Surrogate-model predictions

With ML-r²SCAN+rVV10, we obtain for the Pd3S(111) (Cmcm)/molybdenum phosphide (10-11) (P-6m2) interface a work of separation per unit area of 3.2 J m⁻².

With ML-r²SCAN+rVV10, we obtain for the lanthanum tantalate (100) (P2_1/c)/copper tantalum sulfide (110) (P-43m) interface a work of separation per unit area of 0.9 J m⁻².

Calculations on the ditantalum boride (001) (I4/mcm)/CuAl(001) (C2/m) interface with ML-r²SCAN+rVV10 yield a work of separation per unit area of 3.9 J m⁻².

Calculations on the silver(111) (Fm-3m)/nickel titanate (0001) (R-3) interface with ML-r²SCAN+rVV10 (remark: this method failed a lab check: work of separation) yield a work of separation per unit area of 1.3 J m⁻².

With ML-r²SCAN+rVV10, we obtain for the aluminum diboride (0001) (P6/mmm)/tantalum diboride (10-11) (P6/mmm) interface a work of separation per unit area of 2.7 J m⁻².

With ML-r²SCAN+rVV10, we obtain for the SmSI(0001) (R-3m)/gallium phosphide (110) (F-43m) interface a work of separation per unit area of 0.2 J m⁻².

With ML-r²SCAN+rVV10, we obtain for the tungsten(100) (Im-3m)/MgBe2N2(10-11) (P-3m1) interface (remark: this method failed a lab check: work of separation) a work of separation per unit area of 1.7 J m⁻².

Calculations on the SrNbO3(100) (Pnma)/gallium(001) (Cmce) interface with ML-r²SCAN+rVV10 yield a work of separation per unit area of 1.7 J m⁻².

With ML-r²SCAN+rVV10, we obtain for the YbIn(111) (Pm-3m)/LaZn(111) (Pm-3m) interface a work of separation per unit area of 2.5 J m⁻².

With ML-r²SCAN+rVV10, we obtain for the platinum silicide (101) (Pnma)/zirconium nitride (100) (Fm-3m) interface a work of separation per unit area of 2.5 J m⁻².

Calculations on the ZrNi3(10-10) (P6_3/mmc)/Si3Ge(210) (P-4m2) [diamond structure (310)] interface with ML-r²SCAN+rVV10 (remark: this method failed a lab check: work of separation) yield a work of separation per unit area of 3.6 J m⁻².

Calculations on Fm-3m Ir(100) on R-3m CuInO2(11-20) with ML-r²SCAN+rVV10 (remark: this method failed a lab check: work of separation) yield a work of separation per unit area of 2.1 J m⁻².